Estimates for ideal, clean interfaces

crystal	theory	remark	result
cubic TiN (100) with a cubic CuAu₃ (100) overlayer	ML-r2SCAN+rVV10	-	separation work 1.69 J/m^2
cubic BaSnO₃ (100) with a monoclinic TlAsS₂ (001) overlayer	ML-r2SCAN+rVV10	-	separation work 1.03 J/m^2
cubic Cu (110) with a cubic CoAl (100) overlayer	ML-r2SCAN+rVV10	-	separation work 4.34 J/m^2
Cmcm ZrSi(010) on Fm-3m Ca(110)	ML-r2SCAN+rVV10	-	separation work 1.59 J/m^2
cubic LaN (100) with a tetragonal CuAl₂ (101) overlayer	ML-r2SCAN+rVV10	this method failed a lab check: work of separation	separation work 1.83 J/m^2
orthorhombic Ag₂SiO₃ (001) with a cubic Ta (100) overlayer	ML-r2SCAN+rVV10	this method failed a lab check: work of separation	separation work 3.43 J/m^2
orthorhombic RuGa₂ (001) with a cubic V (110) overlayer	ML-r2SCAN+rVV10	this method failed a lab check: work of separation	separation work 4.57 J/m^2
tetragonal TiAl₃ (112) with an orthorhombic CaAg (010) overlayer	ML-r2SCAN+rVV10	-	separation work 1.55 J/m^2
hexagonal Sr (0001) with an orthorhombic TaB (111) overlayer	ML-r2SCAN+rVV10	-	separation work 2.07 J/m^2
monoclinic Ni₅Ge₃ (100) with a tetragonal Hf₂Si (001) overlayer	ML-r2SCAN+rVV10	-	separation work 4.94 J/m^2
hexagonal Ru (0001) with a cubic PdAs₂ (111) overlayer	ML-r2SCAN+rVV10	-	separation work 3.43 J/m^2
orthorhombic Cr₃C₂ (100) with an orthorhombic YGe (111) overlayer	ML-r2SCAN+rVV10	-	separation work 3.17 J/m^2
tetragonal CoGa₃ (001) with a hexagonal AuSn (101̄1) overlayer	ML-r2SCAN+rVV10	-	separation work 2.12 J/m^2
Fm-3m Ir2P(110) on Pm-3m TiRu(110)	ML-r2SCAN+rVV10	-	separation work 4.77 J/m^2
trigonal Sm₂O₂S (011̄1) with a tetragonal TiAl₃ (101) overlayer	ML-r2SCAN+rVV10	this method failed a lab check: work of separation	separation work 1.49 J/m^2
cubic Bi₁₂SiO₂₀ (100) with a tetragonal BaHBr (001) overlayer	ML-r2SCAN+rVV10	-	separation work 0.43 J/m^2
hexagonal ZrB₂ (0001) with an orthorhombic Pd₃Te₂ (110) overlayer	ML-r2SCAN+rVV10	-	separation work 3.88 J/m^2
Pm-3m LaCd(110) on R-3m Sb(0001)	ML-r2SCAN+rVV10	-	separation work 1.21 J/m^2
MgWO₄ (1̄11)–Au (001) interface	ML-r2SCAN+rVV10	this method failed a lab check: a work of adhesion's change between two substrates	ideal work of separation (W_sep) 0.56 J/m^2
hexagonal Pt₂Si₃ (0001) with an orthorhombic NiGe (101) overlayer	ML-r2SCAN+rVV10	-	separation work 2.61 J/m^2
P63/mmc Pm(0001) on P42/mnm MoO2(100)	ML-r2SCAN+rVV10	-	separation work 3.33 J/m^2
hexagonal NiAs (101̄1) with a tetragonal Hf₂Si (211) overlayer	ML-r2SCAN+rVV10	-	separation work 3.57 J/m^2
Pm-3m ThRh3(111) on P6/mmm LaZn5(11-21)	ML-r2SCAN+rVV10	-	separation work 3.18 J/m^2
hexagonal CdS (0001)A with a trigonal MgO₂H₂ (0001) overlayer	ML-r2SCAN+rVV10	-	separation work 0.28 J/m^2